At the ML-r²SCAN with HSE06's shift level, a-Hf₀.₄₂La₀.₃Ta₀.₁₇Zr₀.₁₁O₁.₉₃₅ (remark: a learned potential made the glass; this method failed a lab check) shows an estimated Tauc-plot optical bandgap of 5.15 eV.

At the ML-r²SCAN with hybrid band edges level, the interface between a-Be₀.₆Tb₀.₄O₁.₂ and single-layer MoS₂ (remark: a learned potential made the glass; this method failed a lab check; 4f levels left out) shows a CBM of Be₀.₆Tb₀.₄O₁.₂ relative to MoS₂ of 3.64 eV.